Estimates from a network trained on simulations for real and hypothetical materials (not first-principles results):

## Ta1 Te4 Zr4 (Fm3̄m)
ML-r2SCAN results
plasma frequency: 2.8 eV

## Co2 Ga1 Zr5 (P31m)
ML-r2SCAN results
plasma frequency: 2.0 eV

## B2 Co1 Ni1 Ta1 W1 (Pmn2₁)
ML-r2SCAN results
plasma frequency: 2.1 eV

## Hf2AuC (Cmcm)
ML-r2SCAN results
plasma frequency: 3.5 eV

## Co1 Ga10 La2 (I4/mmm)
ML-r2SCAN results
plasma frequency: 3.5 eV

## Ca1 O6 Tm1 Zn2 (P2₁/m)
ML-r²SCAN+U results
plasma frequency: 1.8 eV

## Mg2 Pd8 Si1 (Immm)
ML-r2SCAN results
plasma frequency: 4.4 eV

## Al1 Fe2 Ir2 Zn1 (Ibam)
ML-r2SCAN results
plasma frequency: 3.7 eV

## Ag5 S1 Se2 Si18 Sr10 (Cmmm)
ML-r2SCAN results
plasma frequency: 2.3 eV

## Sc14 Si1 Sn1 (P4mm)
ML-r2SCAN results
plasma frequency: 1.6 eV

## Al1 Cu1 Ru1 Sc1 (Pmmm)
ML-r2SCAN results
plasma frequency: 5.0 eV

## Cr1 Nb2 W1 (P4/mmm)
ML-r2SCAN results
plasma frequency: 6.1 eV

## B10 Ba6 C46 Nd1 (Pm)
ML-r2SCAN results
plasma frequency: 3.1 eV

## Fe1 Pr1 Sb3 (Pbcm)
ML-r2SCAN results
plasma energy in r2SCAN: 2.8 eV

## Pb3 Y3 Zn2 (P6̄2m)
ML-r2SCAN results
plasma frequency: 2.9 eV

## Sc5Al3Ni2Ag7 (P2/m)
ML-r2SCAN results
plasma frequency: 3.3 eV

## Ti6GaRu4W (P4/mmm)
ML-r²SCAN, from the Fermi surface results
mean plasma frequency: 3.4 eV

## Ca8 Co1 La16 Ru7 Sr8 (Imm2)
ML-r2SCAN results
plasma frequency: 1.4 eV

## Si5 Y2 (P1̄)
ML-r2SCAN results
plasma frequency: 2.6 eV

## Al1 Nb1 Zn2 (P3m1)
ML-r2SCAN results
plasma frequency: 3.7 eV

## Pt2Au3Pd7 (P2/m)
ML-r2SCAN results
plasma frequency: 4.9 eV

## Ni12 Ti3 V1 (P3m1)
ML-r²SCAN, from the Fermi surface results
mean plasma frequency: 2.0 eV

## Zn2In2Pd2Au3 (R3m)
ML-r2SCAN results
plasma frequency: 7.3 eV

## Al1 In2 Ni6 Sn3 (Pmm2)
ML-r2SCAN results
plasma frequency: 5.1 eV